Estimates, from a fitted model

For each compound: ML-estimated volume per atom [Å³ per atom]; ML-estimated formation enthalpy [eV/at.]; ML-estimated bulk modulus B [gigapascals]; ML-estimated Debye characteristic temperature [K]; ML-estimated thermal conductivity κ [W/mK]
GeH6C5IO3: 12.9 -0.43 11 219 1.5
Rb4CuBO4Cl (P4/n, #85): 21 -1.9 28 211 1.3
Rh2N: 11.5 0.13 260 371 25
HfSc3WN5: 11.2 -1.8 240 571 12
SrRbF3: 20 -3.7 43 295 2.4
C4ClF2: 14.1 -0.44 10 205 2.2
LiNd2O3H: 12.0 -2.8 100 416 2.4
CsPb2C2O6F: 15.9 -1.7 44 232 0.75